{"compound": "Rh5PdGa4", "space_group": "No. 123", "method": "ML-DFT-r2SCAN", "lowest plasma frequency [eV]": 2.6}
{"compound": "BaAl2TeO6", "space_group": "No. 2", "system": "T = 300 K", "method": "ML-DFT-r2SCAN", "lattice thermal conductivity in 100 nm grains [W/(m K)]": 2.3}
{"compound": "ZrF4 (zirconium tetrafluoride)", "space_group": "No. 139", "method": "ML-r2SCAN+rVV10 shifted to the HSE06 gap", "refractive index at 589 nm (along c)": 1.6}
{"compound": "CaCu4Zn2", "space_group": "I4/mmm", "method": "ML-DFT-r2SCAN", "interband ε2 (0.75 eV)": 49}
{"compound": "Rb3NiH5", "space_group": "No. 127", "method": "ML-DFT-r2SCAN", "electron mass (in the ab plane) [m_e]": 2.0}
{"compound": "ScMgGaNi", "space_group": "F-43m", "method": "ML-DFT-r2SCAN", "absorption of a small sphere in water (700 to 1350 nm) [μm²/μm³]": 6.6}
{"compound": "Ti4NbFe12Pd12", "space_group": "Pnn2", "method": "ML-DFT-r2SCAN", "highest plasma frequency [eV]": 3.6}
{"compound": "Ca3SbAs", "space_group": "No. 59", "method": "ML-r2SCAN+rVV10 shifted to the HSE06 gap", "birefringence at 589 nm": 0.3}
{"compound": "Ta8C", "space_group": "No. 136", "method": "ML-DFT-r2SCAN", "interband ε2 (1 eV)": 31}
{"compound": "La3Ti3Al3PSe11", "space_group": "No. 186", "method": "ML-r2SCAN+rVV10", "interband ε2 (1 eV)": 3.1}
{"compound": "Cs2Gd6N2Se7", "space_group": "C2/m", "method": "ML-r2SCAN+rVV10", "magnon bandwidth [meV]": 1.5}
{"compound": "Fe2CuSi", "space_group": "No. 221", "method": "ML-DFT-r2SCAN", "mean field temperature [K]": 930}